Within ML-r2SCAN, CuCd2BS4 in I-4 (evaluated at temperature T = 300 K) is found to have an isotopically pure lattice thermal conductivity of 4.0 W/(m·K).

Cu2HgGeTe2S2 in P-1 (evaluated at temperature T = 300 K) was studied in ML-r2SCAN, where its isotopically pure lattice thermal conductivity equals 1.13 W/(m·K).

AgGaSeS in Cc (at 300 K) was studied in ML-r2SCAN+rVV10, where its isotopically pure lattice thermal conductivity equals 0.67 W/(m·K).

Within ML-r2SCAN+U, MnGe(BO3)2 in R-3 (evaluated at temperature T = 300 K) is found to have an isotopically pure lattice thermal conductivity of 13.4 W/(m·K).

Within ML-r2SCAN+rVV10, BaZrSiTe5 in Pca21 is found to have an average LTC at room temperature excluding isotope scattering, from r2SCAN Boltzmann transport calculations of 0.71 W/(m·K).

Within ML-r2SCAN, cadmium aluminate in P21/c (evaluated at temperature T = 300 K) is found to have an isotopically pure lattice thermal conductivity of 2.56 W/(m·K).

Mg12Hg8Te15S5 in C2/m (evaluated at temperature T = 300 K) was studied in ML-r2SCAN+rVV10, where its isotopically pure lattice thermal conductivity equals 0.60 W/(m·K).

BeGa2O4 in P21/m (temperature: 300) was studied in ML-r2SCAN, where its average LTC at room temperature excluding isotope scattering, from r2SCAN Boltzmann transport calculations equals 21.1 W/(m·K).

Within ML-r2SCAN+D4, WSeO in P-3m1 is found to have an average LTC at room temperature excluding isotope scattering, from r2SCAN Boltzmann transport calculations of 68 W/(m·K).

Within ML-r2SCAN+rVV10, Na2MnHgGe2Se6 in P-1 (evaluated at temperature T = 300 K) is found to have an isotopically pure lattice thermal conductivity of 0.57 W/(m·K).

Within ML-r2SCAN, NaBeAs in P4/nmm (evaluated at temperature T = 300 K) is found to have an isotopically pure lattice thermal conductivity of 6.8 W/(m·K).

Within ML-r2SCAN, Cs3PbBiNpTe3 in P21/c (temperature: 300) is found to have an average LTC at room temperature excluding isotope scattering, from r2SCAN Boltzmann transport calculations of 0.33 W/(m·K).

Within ML-r2SCAN, Li2TlAgCl6 in R3 (at 300 K) is found to have an isotopically pure lattice thermal conductivity of 0.70 W/(m·K).

lanthanum vanadate in I41/amd (evaluated at temperature T = 300 K) was studied in ML-r2SCAN, where its isotopically pure lattice thermal conductivity equals 7.7 W/(m·K).

BeZn2GeAsSbSe2 in Pmm2 (temperature: 300) was studied in ML-r2SCAN, where its average LTC at room temperature excluding isotope scattering, from r2SCAN Boltzmann transport calculations equals 15.2 W/(m·K).

Sc2MnSe2S2 in C2 (evaluated at temperature T = 300 K) was studied in ML-r2SCAN, where its isotopically pure lattice thermal conductivity equals 2.67 W/(m·K).

Cd3Cu6Ge3Se5S7 in Cm was studied in ML-r2SCAN, where its average LTC at room temperature excluding isotope scattering, from r2SCAN Boltzmann transport calculations equals 3.08 W/(m·K).

Ca3SbBr3 in Pm-3m (evaluated at temperature T = 300 K) was studied in ML-r2SCAN+rVV10, where its isotopically pure lattice thermal conductivity equals 2.28 W/(m·K).

Within ML-r2SCAN+U, Ra2GdUVO7 in Fm-3m (at 300 K) is found to have an isotopically pure lattice thermal conductivity of 4.8 W/(m·K).

Zn2SnSiP4 in I-4 (evaluated at temperature T = 300 K) was studied in ML-r2SCAN, where its isotopically pure lattice thermal conductivity equals 28.7 W/(m·K).

Al2Se2Te in Imm2 was studied in ML-r2SCAN, where its average LTC at room temperature excluding isotope scattering, from r2SCAN Boltzmann transport calculations equals 7.3 W/(m·K).

Sr2YIn11Au2Se21 in Cmc21 (at 300 K) was studied in ML-r2SCAN+rVV10, where its isotopically pure lattice thermal conductivity equals 0.33 W/(m·K).

CuTeOBr in P21/c (temperature: 300) was studied in ML-r2SCAN+rVV10, where its average LTC at room temperature excluding isotope scattering, from r2SCAN Boltzmann transport calculations equals 1.00 W/(m·K).

Within ML-r2SCAN+rVV10, TlNbS3 in C2/m (temperature: 300) is found to have an average LTC at room temperature excluding isotope scattering, from r2SCAN Boltzmann transport calculations of 0.85 W/(m·K).

ordered Cd0.5Zn0.5S in C2/c was studied in ML-r2SCAN+rVV10, where its average LTC at room temperature excluding isotope scattering, from r2SCAN Boltzmann transport calculations equals 2.94 W/(m·K).

ZnYAsS in R3m (temperature: 300) was studied in ML-r2SCAN, where its average LTC at room temperature excluding isotope scattering, from r2SCAN Boltzmann transport calculations equals 4.7 W/(m·K).

Within ML-r2SCAN, AlCo2(AsO4)3 in R-3 (temperature: 300) is found to have an average LTC at room temperature excluding isotope scattering, from r2SCAN Boltzmann transport calculations of 8.9 W/(m·K).

Within ML-r2SCAN, YZn3InTe3P6 in R3m (evaluated at temperature T = 300 K) is found to have an isotopically pure lattice thermal conductivity of 3.4 W/(m·K).

Cd2OS in Cm was studied in ML-r2SCAN, where its average LTC at room temperature excluding isotope scattering, from r2SCAN Boltzmann transport calculations equals 4.3 W/(m·K).

Ba2S3 in P21/c (temperature: 300) was studied in ML-r2SCAN, where its average LTC at room temperature excluding isotope scattering, from r2SCAN Boltzmann transport calculations equals 0.92 W/(m·K).

C12H12Cu3N8 in P-1 (at 300 K) was studied in ML-r2SCAN+rVV10, where its isotopically pure lattice thermal conductivity equals 1.22 W/(m·K).

CrMoTaO6 in P42nm (evaluated at temperature T = 300 K) was studied in ML-r2SCAN+U, where its isotopically pure lattice thermal conductivity equals 11.2 W/(m·K).